Estimates from a network trained on simulations (not calculations).

Calculations on Zn$_{4}$TeO$_{7}$ (F-43m) with ML-r2SCAN yield a ΔE(VB1–VB2) of 0.000 eV.
Calculations on AgNa$_{2}$AsTe$_{4}$ (I-42m) with ML-r2SCAN yield an interband contribution to ε$_{2}$ at 1.5 eV of 6.8.